Estimates for ideal, clean interfaces

Within ML-predicted r²SCAN+rVV10, a rhombohedral Pt2Te3 (0001)/cubic Nb3Ge (100) stack is found to have a separation work of 2.14 J m-2.
a tetragonal K2MgH4 (001)/tetragonal GeO2 (100) stack was studied in ML-predicted r²SCAN+rVV10, where its separation work equals 0.53 J m-2.